Learned estimates of DFT results (not first-principles results)

glassy 52Ta2O5·36Y2O3·12P2O5 by ML-r2SCAN with HSE06's shift (remark: a learned potential made the glass; this method failed a lab check) => estimated Tauc band gap 4.98 eV
glassy Si0.72Al0.28O1.471N0.26 by ML-r2SCAN with HSE06's shift (remark: a learned potential made the glass; this method failed a lab check) => estimated Tauc band gap 6.02 eV